Estimates for ideal, clean interfaces

Formula & Theory & Remark & Work of separation [J m⁻²] \\
\hline
Hf(0001) on PtSi(011) (MnP structure) & ML-predicted r2SCAN+rVV10 & this method has passed no lab check, and failed one on pairs that react & 3.8 \\
orthorhombic BaSiO₃(001) grown on cubic GeTe(110) & ML-predicted r2SCAN+rVV10 & - & 0.4 \\
cubic Cu(111) grown on orthorhombic Ba₅Sb₄(201) & ML-predicted r2SCAN+rVV10 & this method failed a lab check: work of separation & 1.5 \\
trigonal SnSe₂(0001) grown on hexagonal ZnS(0001)A [4H polytype] & ML-predicted r2SCAN+rVV10 & - & 0.2 \\
cubic Y₂Ti₂O₇(100) grown on tetragonal Y₂Ge₂O₇(001) & ML-predicted r2SCAN+rVV10 & - & 1.7 \\
rhombohedral CuFeO₂(011̄2) grown on cubic BaZrO₃(100) & ML-predicted r2SCAN+rVV10 & - & 1.6 \\
cubic Nb(111) grown on cubic Ba₃SnO(100) & ML-predicted r2SCAN+rVV10 & - & 2 \\
tetragonal PdHg(101) grown on cubic PtIn₂(111) & ML-predicted r2SCAN+rVV10 & - & 1.7 \\
cubic Sc₃InN(100) grown on cubic PbSe(100) & ML-predicted r2SCAN+rVV10 & this method failed a lab check: work of separation & 2 \\
tetragonal TiAl(101) grown on hexagonal Ta₂GaC(0001) & ML-predicted r2SCAN+rVV10 & - & 4.6 \\
R-3m Ba3Nb2O8(0001) on P-3m1 TiS2(0001) & ML-predicted r2SCAN+rVV10 & - & 0.4 \\
cubic NbRh₃(100) grown on hexagonal LaGa₂(0001) & ML-predicted r2SCAN+rVV10 & - & 3.9 \\
cubic BaS(100) grown on cubic NaI(100) & ML-predicted r2SCAN+rVV10 & - & 0.6 \\
cubic HoRh(111) grown on cubic NiO(100) & ML-predicted r2SCAN+rVV10 & this method failed a lab check: work of separation & 1.9 \\
tetragonal Ca₄As₂O(001) grown on monoclinic Al₂O₃(100) & ML-predicted r2SCAN+rVV10 & - & 0.5 \\
P-62m Pd2Si(10-10) on P2/c ScNbO4(010) & ML-predicted r2SCAN+rVV10 & this method failed a lab check: work of separation & 0.8 \\
Pnma Ni2Si(100) on I-42d CuGaS2(110) & ML-predicted r2SCAN+rVV10 & this method failed a lab check: work of separation & 1.6 \\
hexagonal TaGe₂(101̄0) grown on orthorhombic AgCuS(010) & ML-predicted r2SCAN+rVV10 & this method failed a lab check: work of separation & 1.8 \\
P63/mmc Ru(10-10) on P42/mnm RuO2(100) & ML-predicted r2SCAN+rVV10 & - & 3.1 \\
Pm-3m Pd3Sn(100) on P63/mmc Hf(0001) & ML-predicted r2SCAN+rVV10 & - & 5.2 \\
tetragonal V₈N(110) grown on hexagonal LaSeF(101̄0) & ML-predicted r2SCAN+rVV10 & this method failed a lab check: work of separation & 1.2 \\
hexagonal Nb₂GaC(0001) grown on cubic LaMg(110) & ML-predicted r2SCAN+rVV10 & - & 2.7 \\
Imma Zn2SnO4(001) [spinel (100)] on P4/nmm NaMgAs(001) & ML-predicted r2SCAN+rVV10 & - & 1.3 \\
cubic Bi₁₂GeO₂₀(100) grown on cubic BeS(100) & ML-predicted r2SCAN+rVV10 & - & 1.4 \\
cubic ZrMo₂(100) grown on tetragonal ZnAl₂Se₄(001) & ML-predicted r2SCAN+rVV10 & this method failed a lab check: work of separation & 2.5 \\
cubic CoGa(111) grown on cubic Co₂FeAl(111) & ML-predicted r2SCAN+rVV10 & - & 5.6 \\
cubic Co₂MnAl(111) grown on monoclinic GeS₂(001) & ML-predicted r2SCAN+rVV10 & this method failed a lab check: work of separation & 2.5 \\
TiSi₂(001) (C49 type) covered by Rh(111) & ML-predicted r2SCAN+rVV10 & this method has passed no lab check, and failed one on pairs that react & 4.9 \\
cubic CuAu₃(100) grown on cubic Cu(111) & ML-predicted r2SCAN+rVV10 & - & 3.1 \\
tetragonal Cu₂WS₄(001) grown on cubic Mg₂Si(111) & ML-predicted r2SCAN+rVV10 & - & 0.6 \\
Fm-3m TbAs(100) on Im-3m W(100) & ML-predicted r2SCAN+rVV10 & - & 2.8 \\
cubic VTc(110) grown on cubic Cr(110) & ML-predicted r2SCAN+rVV10 & - & 5.7 \\